These calculated values have been blurred a little, so none is exact

With approximate HSE06, we obtain for a Zr–vacancy defect pair (ZrSc–VO) in cubic Sc2O3 (space group #206) a complex binding energy for Zr(Sc) (q = 0) + Va(O) (q = 0) ⇌ (Zr(Sc)-Va(O)) (q = 0) (energy released on pairing) of 0.42 eV. With approximate HSE06, we obtain for P on Ge's site next to a vacancy of Ge in zinc-blende SiGe (space group F-43m) (an ordered alloy) (remark: P_Ge–v_Ge(+1) can rearrange into a lower defect; P_Ge–v_Ge(0) can rearrange into a lower defect; P_Ge–v_Ge can rearrange into a lower defect) a (+/0) donor level above the valence band of 0.3 eV.